Estimated by a model fitted to DFT

YPtSb(100) on Ba5Sb4(100) / surrogate r²SCAN+rVV10 / work of separation 1.38 J/m²
P6/mmm LaCu2(10-11) on P4/mmm CuAu(001) / surrogate r²SCAN+rVV10 / work of separation 2.77 J/m²
Pm-3m Sr3SnO(100) on Cmcm ZrSi(111) / surrogate r²SCAN+rVV10 / work of separation 1.4 J/m²
LaMg2(100) on Ti2C(110) / surrogate r²SCAN+rVV10 / work of separation 2.74 J/m²
P42/mnm MoO2(101) on I41/amd TiO2(101) / surrogate r²SCAN+rVV10 (remark: this method failed a lab check: work of separation) / work of separation 1.69 J/m²
PtSi(101) on MoP2(010) / surrogate r²SCAN+rVV10 / work of separation 1.71 J/m²
Rb2S(110) on La2TiO5(001) / surrogate r²SCAN+rVV10 / work of separation 0.98 J/m²
Zr2Ni(101) on Pd3Te2(110) / surrogate r²SCAN+rVV10 / work of separation 3.84 J/m²
Sr3Sn2O7(100) on ZnCr2O4(100) / surrogate r²SCAN+rVV10 / work of separation 1.65 J/m²
P-6m2 ZrTe(10-10) on I-42d CdSnAs2(110) / surrogate r²SCAN+rVV10 (remark: this method failed a lab check: work of separation) / work of separation 0.28 J/m²
YMg(111) on Co2FeAl(100) / surrogate r²SCAN+rVV10 / work of separation 3.3 J/m²
Pmn21 Cu2MgSiSe4(010) on Fm-3m NaCl(100) / surrogate r²SCAN+rVV10 / work of separation 0.22 J/m²
PtTe2(0001) on V2AlC(0001) / surrogate r²SCAN+rVV10 / work of separation 2.37 J/m²
Cr2AlC(0001) on Li3P(10-10) / surrogate r²SCAN+rVV10 (remark: this method failed a lab check: work of separation) / work of separation 2 J/m²
SrCuAs(11-20) on MgI2(0001) / surrogate r²SCAN+rVV10 / work of separation 0.29 J/m²
Pm-3m Fe4N(110) on P31c Si3N4(10-10) / surrogate r²SCAN+rVV10 (remark: this method failed a lab check: work of separation) / work of separation 3.18 J/m²